# ML estimates for materials that may not exist (not first-principles results)

Calculations on monoclinic Mg2AgSn2 intermetallic [C2/m, no. 12] with ML-DFT (r2SCAN) yield a Drude plasma energy ħΩ_p of 5.6 eV. Calculations on monoclinic Ta2Ti4Ge3C3 [C2/c, no. 15] with ML-DFT (r2SCAN) yield a Drude plasma energy ħΩ_p of 4.2 eV. Calculations on tetragonal Ca2LaAg2 intermetallic [P4/mbm, no. 127] with ML-DFT (r2SCAN) yield a Drude plasma energy ħΩ_p of 2.6 eV. Calculations on NdRu2O5 [Pnma] with ML-DFT (r2SCAN) yield a Drude plasma energy ħΩ_p of 1.2 eV. With ML-DFT (r2SCAN), we obtain for Ni6GeB2 [Immm] a Drude plasma energy ħΩ_p of 3.2 eV. Calculations on simple cubic P with ML-r2SCAN+rVV10 yield a Drude plasma energy ħΩ_p of 8.9 eV. Calculations on orthorhombic HfIn3Fe5Ni intermetallic [Pmmm, no. 47] with ML-DFT (r2SCAN) yield a Drude plasma energy ħΩ_p of 3.3 eV. Calculations on hexagonal Sc3Ga2 intermetallic [P6_3/mmc, no. 194] with ML-DFT (r2SCAN) yield a Drude plasma energy ħΩ_p of 2.0 eV.